| compound | method | result |
|---|---|---|
| I4/mmm ZrAl3(001) on Cmcm HfGe2(010) | ML-r²SCAN+rVV10 | Φ(ZrAl$_3$) − Φ(HfGe$_2$) -0.1 eV |
| P4/mmm TiAl(001) on Fm-3m TiN(100) | ML-r²SCAN+rVV10 | Φ(TiAl) − Φ(TiN) 1.8 eV |